{"compound": "GaAs (110) with an ErSb overlayer", "method": "ML-r²SCAN", "interface energy [J m-2]": 0.32}
{"compound": "Ru2P on AlGaN2(000-1)", "method": "ML-r²SCAN", "interface energy [J m-2]": 2.10}
{"compound": "Cd2SeTe (001) with a TiRh3 overlayer", "method": "ML-r²SCAN", "interface energy [J m-2]": 0.65}
{"compound": "SiGe (100) with a Co2B overlayer", "method": "ML-r²SCAN", "interface energy [J m-2]": 1.05}
{"compound": "3C-SiC (100) with a ScP overlayer", "method": "ML-r²SCAN", "interface energy [J m-2]": 2.31}
{"compound": "6H-SiC (000-1) with a PtAl2 overlayer", "method": "ML-r²SCAN", "interface energy [J m-2]": 1.87}
{"compound": "H-terminated diamond (110) with a TaC overlayer", "method": "ML-r²SCAN", "interface energy [J m-2]": 1.49}
{"compound": "O-terminated diamond (111) with a TiAl2 overlayer", "method": "ML-r²SCAN", "interface energy [J m-2]": -5.92}
{"compound": "α-Ga2O3 (0001) with a MgRh overlayer", "method": "ML-r²SCAN", "interface energy [J m-2]": -0.47}
{"compound": "BP (110) with an IrSi overlayer", "method": "ML-r²SCAN", "interface energy [J m-2]": 1.77}
{"compound": "Si (110) with a Zr3Cu4Si2 overlayer, with Ga segregated at the interface", "method": "ML-r²SCAN", "interface energy [J m-2]": 0.64}
{"compound": "Pd5B2 on Si(001), with segregated C", "method": "ML-r²SCAN", "interface energy [J m-2]": 0.39}
{"compound": "diamond (110) with a ZrIr3 overlayer", "method": "ML-r²SCAN", "interface energy [J m-2]": 4.16}
{"compound": "AlP (001) with a Fe3Si overlayer", "method": "ML-r²SCAN", "interface energy [J m-2]": 2.08}
{"compound": "LaNi3 on AlN(0001)", "method": "ML-r²SCAN", "interface energy [J m-2]": 1.36}
{"compound": "BeTe (110) with a Nb overlayer", "method": "ML-r²SCAN", "interface energy [J m-2]": 0.65}
{"compound": "GaSb (100) with an ErPt3 overlayer", "method": "ML-r²SCAN", "interface energy [J m-2]": 0.28}
{"compound": "SiGe (100) with a Sc3FeC4 overlayer", "method": "ML-r²SCAN", "interface energy [J m-2]": 0.23}
{"compound": "AlP (001) with a ScGa3 overlayer", "method": "ML-r²SCAN", "interface energy [J m-2]": 0.45}
{"compound": "Si (111) with a Sc5Sn3 overlayer", "method": "ML-r²SCAN", "interface energy [J m-2]": 0.26}
{"compound": "Pd3B on AlGaSb2(001)", "method": "ML-r²SCAN", "interface energy [J m-2]": -0.19}
{"compound": "GaN (10-10) with a NiSi2 overlayer", "method": "ML-r²SCAN", "interface energy [J m-2]": 1.31}
{"compound": "ScP on AlAs(110)", "method": "ML-r²SCAN", "interface energy [J m-2]": 0.82}
{"compound": "Si (110) with an IrTe2 overlayer", "method": "ML-r²SCAN", "interface energy [J m-2]": 0.29}
{"compound": "AlN (0001) with a NbPt2 overlayer", "method": "ML-r²SCAN", "interface energy [J m-2]": 2.35}
{"compound": "InAs (110) with a NiSb2 overlayer", "method": "ML-r²SCAN", "interface energy [J m-2]": 0.75}
{"compound": "AlN (0001) with a MgIn overlayer", "method": "ML-r²SCAN", "interface energy [J m-2]": 1.46}
{"compound": "BeTe (001) with a HfB2 overlayer", "method": "ML-r²SCAN", "interface energy [J m-2]": 1.93}
{"compound": "Si (110) with an AuCu overlayer", "method": "ML-r²SCAN", "interface energy [J m-2]": 0.67}
{"compound": "GaAs (100) with a Ti5Si3 overlayer", "method": "ML-r²SCAN", "interface energy [J m-2]": 0.53}
{"compound": "InGaP2 (001) with an YIn3 overlayer", "method": "ML-r²SCAN", "interface energy [J m-2]": 0.08}
{"compound": "GaSb (110) with a TiSi overlayer", "method": "ML-r²SCAN", "interface energy [J m-2]": 1.14}